# Machine-learning estimates (not calculations)

* Cd₄O₃Te in P-43m, Sb atom occupying a Te lattice site, defect formation energy minimized over growth conditions: ML-r²SCAN+rVV10 with HSE06 band edges (remark: further charges may be stable) formation energy with the Fermi level at midgap 0.8 eV